# Approximate values from a learned model (not simulated directly)

* FrMoF6 (Immm): ML-r2SCAN+U+rVV10 shear modulus 7.3 GPa
* Zr5C4O (Immm): ML-DFT (r2SCAN) shear modulus 168 GPa
* La2NiS (C2/m): ML-r2SCAN+rVV10 shear modulus 23.7 GPa
* Ba12CaAg5 (Immm): ML-DFT (r2SCAN) shear modulus 6.3 GPa
* Li6YSi2Ge (Pmmm): ML-DFT (r2SCAN) shear modulus 40.8 GPa
* LaY2Bi2 (P4/mbm): ML-r2SCAN+rVV10 shear modulus 35.4 GPa
* Sr5O4Te (Cmmm): ML-DFT (r2SCAN) shear modulus 37.1 GPa
* Ag5O4Se2F2 (R-3m): ML-DFT (r2SCAN) shear modulus 9.2 GPa
* CrP3O9 (P-6c2): ML-r2SCAN+U shear modulus 41.4 GPa
* NaGd4Y6SiSe5S5 (R-3m): ML-DFT (r2SCAN) shear modulus 45.5 GPa
* Mg3CrCoSi (Amm2): ML-DFT (r2SCAN) shear modulus 45.7 GPa
* RaAlH5 (Pnma): ML-DFT (r2SCAN) shear modulus 20.7 GPa
* Y3Si6PdRu2 (Pnma): ML-DFT-PBEsol shear modulus 72 GPa
* Ti2SnC (P63/mmc): ML-DFT-PBEsol shear modulus 99 GPa
* Ca3In2S4 (P-3m1): ML-DFT (r2SCAN) shear modulus 27.2 GPa
* Cs2MgI2F2 (Cm): ML-DFT (r2SCAN) shear modulus 6.5 GPa
* Sr3ScInSb4 (Pmn21): ML-DFT (r2SCAN) shear modulus 19.0 GPa
* Ni6Sn2P (P-62m): ML-DFT (r2SCAN) shear modulus 50 GPa
* CaZnS2 (P3m1): ML-r2SCAN+rVV10 shear modulus 22.9 GPa
* AgScHf2S6 (P-31m): ML-DFT (r2SCAN) shear modulus 22.1 GPa
* ScInTeO6 (P321): ML-r2SCAN+rVV10 shear modulus 74 GPa
* Sr2Pt2Au (C2/c): ML-DFT (r2SCAN) shear modulus 30.6 GPa
* TlZn4Sb3O12 (R3): ML-DFT (r2SCAN) shear modulus 45.0 GPa
* ScTaN2 (P63mc): ML-DFT (r2SCAN) shear modulus 201 GPa
* Cu2V3TiSe8 (R-3m): ML-DFT (r2SCAN) shear modulus 32.8 GPa
* RbWO2F3 (Imma): ML-DFT (r2SCAN) shear modulus 14.0 GPa
* BaLaAu2Mg2 (P-3m1): ML-DFT (r2SCAN) shear modulus 13.4 GPa
* ReP5 (Pmmn): ML-DFT (r2SCAN) shear modulus 115 GPa
* Nb2AuGa (I4/mmm): ML-DFT (r2SCAN) shear modulus 48.0 GPa
* CaSc2O4 (C2/c): ML-DFT (r2SCAN) shear modulus 70 GPa
* Ni3Mo2O7 (Cmc21): ML-hybrid DFT (HSE06) shear modulus 81 GPa
* Cs6OBr4 (R-3c): ML-DFT (r2SCAN) shear modulus 6.0 GPa